Values estimated by a neural network for real and hypothetical materials (not simulated directly)

With ML-HSE06, we obtain for a $\mathrm{Ru_{Te}}$ center in Cd$_{3}$SeTe$_{2}$ (space group Cc, #9) (remark: further charges may be stable) a (0/1−) defect level above the top of the valence band of 0.83 eV.
Calculations on Np on Hf's site in HfS2 (space group P63/mmc) with ML-HSE06 (remark: further charges may be stable) yield a (0/1−) defect level above the top of the valence band of 0.71 eV.